# A fitted model's guesses for possibly hypothetical materials

ML-r2SCAN+rVV10 run on amorphous Ge26Se32S42 (remark: a learned potential made the glass) finished: Young's modulus = 12.8 GPa
ML-r2SCAN+rVV10 run on amorphous In61Si39 oxide (remark: a learned potential made the glass) finished: Young's modulus = 90 GPa
ML-r2SCAN+rVV10 run on Y51Ti49 glass (mass density 2.637 g cm⁻³) (remark: a learned potential made the glass) finished: Young's modulus = 64 GPa
ML-r2SCAN+rVV10 run on amorphous Si76H24 (at.%, mass density 1.817 g cm⁻³) (remark: a learned potential made the glass) finished: Young's modulus = 61 GPa